# ML estimates for real and hypothetical materials

ML-r²SCAN+rVV10 predicts that NaPbBr<sub>2</sub>Cl (space group I4/mcm, #140) has an in-plane electron effective mass m*<sub>ab</sub> of 0.5 mₑ.
ML-r²SCAN predicts that K3Tl(SeO4)2 (space group P-3m1) has an in-plane electron effective mass m*<sub>ab</sub> of 0.6 mₑ.
ML-r²SCAN predicts that KAsP<sub>2</sub>O<sub>8</sub> (space group P-3, #147) has an in-plane electron effective mass m*<sub>ab</sub> of 1.2 mₑ.
ML-r²SCAN gives K<sub>3</sub>HSe<sub>2</sub>O<sub>8</sub> (space group P4/mbm, #127) an in-plane electron effective mass m*<sub>ab</sub> of 0.6 mₑ.
ML-r²SCAN+rVV10 gives Li<sub>2</sub>ReCl<sub>6</sub> (space group R-3, #148) an in-plane electron effective mass m*<sub>ab</sub> of 5 mₑ.
ML-r²SCAN predicts that tetragonal AcYO2S (space group P4mm, #99) has an in-plane electron effective mass m*<sub>ab</sub> of 0.5 mₑ.
ML-r²SCAN predicts that Sc<sub>3</sub>Si<sub>6</sub>N<sub>11</sub> (space group P4bm, #100) has an in-plane electron effective mass m*<sub>ab</sub> of 3 mₑ.
ML-r²SCAN gives BaCu<sub>2</sub>RuH<sub>8</sub> (space group P-3m1, #164) an in-plane electron effective mass m*<sub>ab</sub> of 0.7 mₑ.
ML-r²SCAN+U+rVV10 gives Cs<sub>3</sub>SnMn<sub>2</sub>Cl<sub>9</sub> (space group P-3m1, #164) an in-plane electron effective mass m*<sub>ab</sub> of 0.8 mₑ.
ML-r²SCAN+rVV10 predicts that CsKEu<sub>2</sub>Sb<sub>2</sub> (space group P4mm, #99) has an in-plane electron effective mass m*<sub>ab</sub> of 0.6 mₑ.
ML-r²SCAN+rVV10 gives Rb<sub>4</sub>HfTe<sub>4</sub> (space group P4<sub>2</sub>/nmc, #137) an in-plane electron effective mass m*<sub>ab</sub> of 1.6 mₑ.
ML-r²SCAN+rVV10 gives Tl<sub>2</sub>RuI<sub>6</sub> (space group I4/mmm, #139) an in-plane electron effective mass m*<sub>ab</sub> of 1.9 mₑ.
ML-r²SCAN gives KNaSF<sub>6</sub> (space group P312, #149) an in-plane electron effective mass m*<sub>ab</sub> of 2.6 mₑ.
ML-r²SCAN+rVV10 predicts that NpOCl (space group R-3m) has an in-plane electron effective mass m*<sub>ab</sub> of 1.9 mₑ.
ML-r²SCAN gives LiCeSTe (space group P4/nmm) an in-plane electron effective mass m*<sub>ab</sub> of 6 mₑ.
ML-r²SCAN+U predicts that SrMnTeO<sub>6</sub> (space group P312, #149) has an in-plane electron effective mass m*<sub>ab</sub> of 6 mₑ.
ML-r²SCAN predicts that Lu<sub>2</sub>Sn<sub>2</sub>O<sub>7</sub> (space group P4<sub>1</sub>2<sub>1</sub>2, #92) has an in-plane electron effective mass m*<sub>ab</sub> of 0.4 mₑ.
ML-r²SCAN+rVV10 predicts that RaFCl (space group P4/nmm, #129) has an in-plane electron effective mass m*<sub>ab</sub> of 0.4 mₑ.
ML-r²SCAN+rVV10 gives TlHg<sub>6</sub>Te<sub>4</sub>I<sub>5</sub> (space group I4/m, #87) an in-plane electron effective mass m*<sub>ab</sub> of 0.4 mₑ.
ML-r²SCAN predicts that SrCa7Ce2N10 (space group P42/m) has an in-plane electron effective mass m*<sub>ab</sub> of 7 mₑ.
ML-r²SCAN+rVV10 predicts that KTlSbICl<sub>6</sub> (space group R3, #146) has an in-plane electron effective mass m*<sub>ab</sub> of 1.4 mₑ.
ML-r²SCAN+rVV10 predicts that Ag2AtBr (space group P3m1) has an in-plane electron effective mass m*<sub>ab</sub> of 0.16 mₑ.
ML-r²SCAN+U+rVV10 predicts that RbYVBr6 (space group P312) has an in-plane electron effective mass m*<sub>ab</sub> of 6 mₑ.
ML-r²SCAN+rVV10 predicts that LaPrSnI<sub>2</sub> (space group P3m1, #156) has an in-plane electron effective mass m*<sub>ab</sub> of 0.3 mₑ.